LiBeN (P21/c), S on N's site, in the growth that favours it most; ML-r2SCAN with HSE06 band edges (remark: further charges may be stable); defect formation energy at mid-gap 2.0 eV